Q: What does ML-HSE06 hybrid DFT give for amorphous Y76Se24 oxynitride with 27% N (remark: a learned potential made the glass)?
A: The predicted band gap Eg including band-tail states is 3.52 eV.

Q: What does ML-r2SCAN and r2SCAN+rVV10 give for Cs2RbIn2NiAu (space group #63)?
A: The static relative permittivity is 13.1.

Q: What does ML-r2SCANh give for Ca3Mg9N8 (space group #148)?
A: The ε_inf is 4.88.

Q: What does ML-r2SCAN meta-GGA give for silicon yttrium oxynitride glass (Si0.65Y0.35O1.05N0.517) (remark: a learned potential made the glass)?
A: The energy of formation is -2.56 eV/atom.

Task: estimate the ML-r2SCAN meta-GGA result for Ti in Ni at 550 K.
Answer: grain-boundary segregation free energy ΔG_seg -0.41 eV

Q: What does ML-r2SCAN meta-GGA give for the (112) surface of RaSc2O4 (space group Pnma)?
A: The VBM depth below vacuum is 4.63 eV.

Q: What does an ML model of a dielectric-dependent hybrid + spin-orbit coupling give for the β-(Al0.125Ga0.875)2O3–β-Al2O3 heterointerface, strained to β-Al0.5In0.5GaO3 (010) (remark: this method failed a lab check)?
A: The valence band lineup (first layer measured from the second layer) is 0.21 eV.

Q: What does an ML model of a dielectric-dependent hybrid + spin-orbit coupling give for the β-AlIn0.25Ga0.75O3–β-(Al0.75Ga0.25)2O3 heterointerface, strained to β-Al0.25Ga1.75O3 (010) (remark: this method failed a lab check)?
A: The conduction band lineup (second layer measured from the first layer) is 0.89 eV.

Task: estimate the ML-r2SCAN with HSE06 band edges result for a zinc interstitial in K7GdZnO6 (space group #194) (remark: further charges may be stable).
Answer: charge-state transition level (+/0) referenced to the VBM 2.64 eV

Task: estimate the ML-r2SCAN+rVV10 result for K8AgSnTe4As3 (space group #11).
Answer: hole effective mass 1.64 m_e

Q: What does ML-r2SCAN meta-GGA give for Zr0.45Si0.29Ti0.15La0.11O1.95 glass (remark: a learned potential made the glass)?
A: The static relative permittivity εr is 16.4.

Q: What does an ML model of a dielectric-dependent hybrid + spin-orbit coupling give for NaTaO3/CaSnO3 on LaScO3(001) (remark: this method failed a lab check)?
A: The conduction band lineup (second layer measured from the first layer) is -0.02 eV.

Q: What does ML-r2SCAN meta-GGA give for ErNiBC (space group P4/nmm)?
A: The E_f is -0.65 eV/atom.

Q: What does ML-r2SCAN with hybrid band edges give for an a-Hf0.9La0.1O1.95/SiGe stack (remark: a learned potential made the glass; this method failed a lab check)?
A: The conduction-edge offset (insulator relative to the semiconductor) is 2.09 eV.

Task: estimate the ML-r2SCAN+rVV10 result for amorphous Fe82Si18 oxynitride with 50% N (remark: a learned potential made the glass).
Answer: formation energy E_f -1.18 eV/atom

Task: estimate the ML-r2SCAN meta-GGA result for Zr2GeB (space group #194).
Answer: ωp 4.27 eV